Estimated by a model fitted to DFT

At the estimated r2SCAN+rVV10 level, antifluorite-structured Li<sub>2</sub>O(110) with a Mg(0001) overlayer (remark: this method failed a lab check: a work of adhesion's change between two substrates) shows a reversible work per unit area to separate the interface into two free surfaces of 0.77 J/m^2. According to estimated r2SCAN+rVV10, orthorhombic TiB(101) grown on orthorhombic InS(010) (remark: this method failed a lab check: work of separation) has a work per unit area to separate the interface into two free surfaces of 3.72 J/m^2. At the estimated r2SCAN+rVV10 level, orthorhombic Al<sub>2</sub>TiO<sub>5</sub>(010) grown on rhombohedral SrZrN<sub>2</sub>(10-14) shows a work per unit area to separate the interface into two free surfaces of 1.25 J/m^2. According to estimated r2SCAN+rVV10, tetragonal MoO<sub>2</sub>(001) grown on tetragonal ZrO<sub>2</sub>(001) (remark: this method failed a lab check: work of separation) has a work per unit area to separate the interface into two free surfaces of 2.34 J/m^2.